Estimates, from a fitted model

For each compound: ML-estimated band gap [eV]; ML-estimated volume per atom [Å³]; ML-estimated Debye temperature [K]; ML-estimated hardness [GPa]
Cs2VAgSe4 (#70): 1.41 34 133 1.09
GeS3: 2.74 25 217 1.11
SiS0.4O1.6: 6.67 15.9 471 8.8
Cs2OsCl6: 1.73 30 126 1.11
SmBiO3: 2.85 15.7 280 4.92
Na2Hg3Te4: 1.19 31 120 0.61
NbCu3S3.69Se0.31: 2.50 20 289 3.45
P21/m Ba2GeSe2.42Te1.58: 1.62 33 166 1.81
Ca3CrN4: 1.73 14.8 466 6.9
La0.4Sr1.51V0.49Mo1.6O6: 0.70 12.8 469 8.7
Dy3Al0.5Si0.92Pb0.08S7: 2.56 21 300 4.47
TmP2YO8: 8.17 11.9 521 7.6
AgNb2Se12Tl3: 1.00 27 159 1.28
Tm(AlO2)3: 7.20 10.2 682 14.0
Cu3NbS3.89Se0.11: 2.56 20 289 3.33
Ba2AsH4F13: 7.66 12.6 251 1.01
Rb2AgRhBr6: 1.69 31 146 1.02
Zn3As1.95S0.05: 1.06 20 265 2.72
Cs0.95Rb0.05: 3.44 109 41.0 0.180
P-3m1 GeSe1.74S0.26: 2.11 27 181 1.81
YSi6N9: 4.71 11.2 791 21.2
La3Mo(FO2)3 (#176): 3.49 14.2 357 4.72
Ba4V2(Se2O7)3: 2.89 16.0 277 2.95
Rb2Sn2Br3Cl3: 2.72 34 144 0.457